A fitted model's guesses for known or invented materials:

a-SiO2/a-HfO2 (oxide layer: 75% Ge + 25% Mo) | ML-r²SCAN (remark: a learned potential made the glass; this method failed a lab check; the HfO2 is largely crystalline) | ΔVt -0.145 V
amorphous SiO2/HfO2 with an oxide layer of 50% Nb and 50% W | ML-r²SCAN (remark: a learned potential made the glass; this method failed a lab check; the HfO2 is largely crystalline) | ΔVt -0.215 V
a-SiO2/a-HfO2 (oxide layer: 50% Lu + 50% Na) | ML-r²SCAN (remark: a learned potential made the glass; this method failed a lab check; the HfO2 is largely crystalline) | ΔVt -1.020 V
a-SiO2/a-HfO2 (oxide layer: 50% Tb + 50% Tm) | ML-r²SCAN (remark: a learned potential made the glass; this method failed a lab check; the HfO2 is largely crystalline) | ΔVt -0.329 V
amorphous SiO2/HfO2 with an oxide layer of 50% Mg and 50% In | ML-r²SCAN (remark: a learned potential made the glass; this method failed a lab check; the HfO2 is largely crystalline) | ΔVt -0.265 V
amorphous SiO2/HfO2 with an oxide layer of 75% Yb and 25% Nd | ML-r²SCAN (remark: a learned potential made the glass; this method failed a lab check; the HfO2 is largely crystalline) | ΔVt -0.349 V
a-SiO2/a-HfO2 (oxide layer: 75% Ca + 25% C) | ML-r²SCAN (remark: a learned potential made the glass; this method failed a lab check; the HfO2 is largely crystalline) | ΔVt -0.805 V
a-SiO2/TmO_x/a-HfO2 | ML-r²SCAN (remark: a learned potential made the glass; this method failed a lab check; the HfO2 is largely crystalline) | ΔVt -0.244 V